Estimates, from a fitted model

Columns: ML-estimated second-order elastic constant C11 [GPa]; ML-estimated mean atomic volume [Å³]
Ti0.7Nb0.3C0.91 (Fm-3m): 539, 10.73
Au2F8Sr: 37.8, 16.14
Re0.07Mo0.93: 461, 15.45
GeC: 399, 11.92
Ba3O9SSb2: 79, 17.50
Ti0.7V0.3: 143, 16.37
Mo0.98Br0.02: 439, 15.62
Br24In2Rb6Se3: 19.1, 34.2
Au2Ni2OY: 206, 14.94
V0.06Ta0.94: 268, 17.83
Al3As7In4: 103, 25.3
Ca0.6Cu0.4H2 (Fm-3m): 98, 9.93
La2Cr3Cd6As9: 112, 22.2
Mg9Al6Ni2O20: 301, 9.45
As2InO9P: 97, 13.23
Al0.9Y0.1: 129, 18.06
ScSbO4: 324, 11.54
HfV: 147, 18.12
Ba4HoMn2Sn2Zn3: 67, 29.4
Ge2O10Rh2S: 189, 12.00
Fe2O2Te: 130, 14.67
Zr0.2V0.8: 166, 15.75
BaFeP: 98, 23.1
Ba5P3O12F: 107, 16.16
Mg0.9Zr0.1: 81, 23.0
KLiWO4: 52, 16.67
Br3Cs3I3Nd: 24.7, 47.0
Cl6Cs2Os: 17.6, 29.6
Ge2SbSc: 121, 21.5
Ti0.8V0.2: 142, 16.77
Nb0.44Mo0.56: 374, 16.52
Pt0.32Ru0.68: 507, 14.03